Surrogate-model predictions for possibly hypothetical materials (not first-principles results)

ML-r²SCAN+rVV10 run on melt-quenched amorphous SiC0.526N0.228 (2.736 g/cm3) (remark: a learned potential made the glass) finished: ΔE_form = -0.05 eV atom⁻¹
ML-r²SCAN run on a-SiO2 with a Zn3W overlayer (remark: a learned potential made the glass) finished: W_sep (unrelaxed) = 0.24 J/m2
ML-r²SCAN run on ZnV4O11 (space group C2/m), neutral O vacancy, O-rich finished: formation enthalpy = 2.20 eV
ML-r²SCAN+rVV10 run on amorphous Mo71Na29 oxide (remark: a learned potential made the glass) finished: mass density = 4.36 g cm⁻³